At the ML-r²SCAN level, the (114) surface of BaNiW2O8 in P42/m shows an ionization energy of 6.9 eV.
At the ML-r2SCAN+rVV10 with HSE06 band edges level, the Co(0001)–BaO-ended BaSnO₃(001) interface shows a Schottky barrier to the conduction band of -0.4 eV.
According to ML-r²SCAN, Ta5B6 on GaN(0001) has an interfacial energy σ of 1.6 J/m2.
At the ML-r2SCAN with HSE06's shift level, a-(La₂O₃)₀.₄₆(SiO₂)₀.₃₆₅(ZrO₂)₀.₁₇₅ (remark: a learned potential made the glass; this method failed a lab check) shows a predicted E_Tauc of 5.5 eV.
According to ML-r²SCAN, Fe₆RuAu in Fm3̄m has a shear modulus μ of 76 GPa.
At the ML-r²SCAN level, the a-SiO₂/a-HfO₂ heterostructure with a ternary oxide interlayer of 75 cation% Fe and 25 cation% B (remark: a learned potential made the glass; this method failed a lab check; the HfO2 is largely crystalline) shows a threshold voltage shift of -0.19 V.
According to ML-r2SCAN+rVV10, BaSrGa₂GeTe₆ in Pc (at 300 K) has a phonon thermal conductivity of the isotopically pure crystal of 0.4 W/(m K).
At the ML model of a dielectric-dependent hybrid with spin–orbit coupling level, the K₀.₅Ag₀.₅NbO₃/BaZrO₃ heterojunction, pseudomorphic on PbHfO₃(001) (remark: this method failed a lab check) shows a band offset CBM(BaZrO₃) − CBM(K₀.₅Ag₀.₅NbO₃) of 2.0 eV.
According to ML-r2SCAN+rVV10 with HSE06 band edges, Fm-3m NiSi2(111) on C2/m Ga2O3(100) (remark: this method failed a lab check) has a Schottky barrier to the conduction band of 0.0 eV.
According to ML-r²SCAN, a neutral S vacancy defect in TlIn₂S₄ in I4̄ (S-rich) has an energy of formation of 0.7 eV.
According to ML-r2SCAN+rVV10, a-Y₂O₃–B₂O₃–Al₂O₃ (64 mol% Y₂O₃, 30 mol% B₂O₃, 6 mol% Al₂O₃) (remark: a learned potential made the glass) has an energy of formation of -3.5 eV/atom.
At the ML model of the study of adsorption in HSE06 (starting from r2SCAN's structures) level, Nb₄RhPt₃(112̄) surface in C2/m shows a HSE06-calculated fluorine adsorption energy ΔE_F of -1.9 eV.
According to ML-r2SCAN, from the Fermi surface, TiTa₃C in Pmn2₁ has a direction-averaged plasma frequency of 3.2 eV.
At the ML-r2SCAN+rVV10 level, Gd₃Ho₃Ge₂Te₂S₂ in P3m1 (remark: 4f levels left out) shows a predicted bandgap energy of 0.0 eV.
According to ML-r2SCAN+rVV10, CsTbMo₂O₈ in Pccm has an electron band mass of 2.5 m₀.
According to ML-r2SCAN+rVV10 with HSE06 band edges, P-6m2 ZrTe(10-11) on R32 Ga7Te10(01-12) (remark: this method failed a lab check) has a Schottky barrier to the conduction band of 0.8 eV.
According to ML-r2SCAN+rVV10, monolayer Bi₂Se₃ on a CoSi₂(110) electrode has an unrelaxed work of separation W_sep of 1.5 J/m2.
According to ML-r2SCAN+rVV10, amorphous Zr33Al24Nb22Si21 oxide (remark: a learned potential made the glass) has an energy of formation of -3.2 eV/atom.
According to ML-HSE, Mg₄SiGe₃P₈ in Fm3̄m has a predicted bandgap energy of 0.0 eV.
According to ML-r2SCAN+rVV10, the (111) surface of CaSe (calcium monoselenide) in Fm3̄m has an ionization energy of 4.5 eV.
According to ML-r²SCAN, ZrPdSbP in P6̄m2 has a plasma energy ħω_p of 3.6 eV.
According to an ML model of the study of a defect (r2SCAN, against HSE06's band edges), a Ga-on-W substitution in ZnZrWO₆ in Pbcn (remark: further charges may be stable) has a defect formation energy E_f (E_F at midgap, most favorable chemical potentials) of 2.5 eV.
According to ML-r²SCAN, an isolated Cu impurity in omega-titanium has a heat of solution ΔH_sol from the pure element of 0.4 eV.
At the ML-GGA-PBEsol level, La₆Mg₃Zn in P2₁/m shows a K_0 of 34 GPa.
At the ML-r2SCAN+U level, CeMnInBr₆ in P4₂nm shows an enthalpy of formation of -1.5 eV/atom.
At the ML-r2SCAN+rVV10 level, amorphous Hf42Nb30Ti28 oxide (remark: a learned potential made the glass) shows a mass density (ρ) of 6.4 g/cc.
According to ML-r2SCAN+rVV10 with HSE06 band edges, the Ti(0001)–anatase-structured TiO₂(101) interface has a Schottky barrier to the conduction band of 0.0 eV.
At the ML-r2SCAN+rVV10 level, P63mc AlN(11-20) on I4/mmm Ca3Al2O6(001) (remark: this method failed a lab check) shows a work of interfacial separation of 2.0 J/m2.
At the ML-r²SCAN level, the a-SiO₂/a-HfO₂ heterostructure with a ternary oxide interlayer of 75 cation% Nb and 25 cation% B (remark: a learned potential made the glass; this method failed a lab check; the HfO2 is largely crystalline) shows a threshold voltage shift of -0.22 V.
At the ML-r²SCAN level, NiSO₃ in Pnma shows an average lattice thermal conductivity κ_L at 300 K without isotope scattering (Boltzmann transport equation, r2SCAN) of 7 W/(m K).
According to an ML model of the study of adsorption in HSE06 (starting from r2SCAN's structures), CrTi₄N₅(103) surface in I4/mmm has a HSE06-calculated sulfur adsorption energy ΔE_S of -1.0 eV.
According to ML-r2SCAN+rVV10, monolayer MoSi₂N₄ on a Ni(111) electrode has an unrelaxed work of separation W_sep of 0.5 J/m2.